Estimates from a network trained on simulations:

Crystal	Space group	Method	Absorption cross section per particle volume (C$_{abs}$/V) for a small sphere immersed in water, 700 to 1350 nm [μm²/μm³]
NbMnRhGe	F-43m	ML-DFT-r2SCAN	3.7
BaFePtGe$_{2}$	I-4m2	ML-DFT-r2SCAN	5.4
Sr3Pt3B8	C2/m	ML-DFT-r2SCAN	5.4
ScZr3Cr2	Pmc21	ML-DFT-r2SCAN	4.6